Estimates for ideal, clean interfaces

When the Fm-3m LaH2(111)/Pm-3m FeCo(110) interface is calculated with estimated r2SCAN+rVV10, the work of separation is 2.33 J/m².
We ran estimated r2SCAN+rVV10 on the P-3m1 Ta2C(01-11)/P-3m1 Co2AlSi2(01-11) interface and found that its work of separation is 3.48 J/m².
We ran estimated r2SCAN+rVV10 on the P6/mmm LaCu2(0001)/R3m NiS(10-11) interface and found that its work of separation is 3.28 J/m².
When TaC(110) (rock salt type) with a CuPd(110) overlayer is calculated with estimated r2SCAN+rVV10 (remark: this method has passed no lab check, and failed one on pairs that react), the work of separation is 3.96 J/m².
When the Im-3m Cs(100)/Fd-3m YPt2(100) interface is calculated with estimated r2SCAN+rVV10, the work of separation is 1.18 J/m².
When the Fm-3m Co2MnAl(100)/Pm-3m ScPd3(111) interface is calculated with estimated r2SCAN+rVV10, the work of separation is 3.77 J/m².
We ran estimated r2SCAN+rVV10 on Pm-3m NdCd(100) on P63/mmc La(0001) and found that its work of separation is 1.87 J/m².
We ran estimated r2SCAN+rVV10 on the Fd-3m TiW(100) [bcc (100)]/P-3m1 TiTe2(0001) interface and found that its work of separation is 2.07 J/m².